However they are worded, all statements below give machine-learned estimates of the named method's results, not calculations or measurements. Some random noise has been added.

For the interfacial work of separation (both surfaces relaxed, impurity retained by the one that binds it more strongly) for Ni(111) bonded to LaOBr(001) (matlockite structure) with F at 0.13 monolayer coverage in between (remark: this method failed a lab check: a work of adhesion's change between two substrates), the ML-estimated r2SCAN+rVV10 value is 0.9 J/m2.
For tetragonal zirconia-type HfO2(101) coated with TiAl(101), with 10.0 Ti atoms per square nanometre at the boundary (remark: this method failed a lab check: a work of adhesion's change between two substrates), the ML-estimated r2SCAN+rVV10 relaxed adhesion energy (work per area to split the interface, minimized over which surface keeps the impurity) is about 3.1 J/m2.
Within the ML-estimated HSE06 approximation, the binding energy (neutral pair relative to its separate neutral parts, positive if bound) for a single Pt interstitial next to Li occupying one Al site in AlN (P63mc) takes the value 6.7 eV.
For monolayer MoSe2 containing As at a site normally held by Se and N on the Se sublattice as nearest neighbours, we find the ML-estimated HSE06 defect-pair binding energy (all species neutral, positive for attraction) to be 1.04 eV.
In ML-estimated HSE06, the neutral complex binding energy associated with the H-on-As substitution and the Cr interstitial on neighbouring sites in AlAs (F-43m) is 2.1 eV.
Next is an extra Ag atom between lattice sites as a nearest neighbour of the N_Si substitutional defect in Si, where ML-estimated HSE06 puts the defect-pair binding energy (all species neutral, positive for attraction) at about 1.1 eV.
At the ML-estimated HSE06 level, the interstitial-to-cluster binding energy for the complex formed when an interstitial Zn atom joins a vacant site bordered by two Se in substitutional positions in Si (Fd-3m) (remark: all defects neutral) is 3.77 eV.
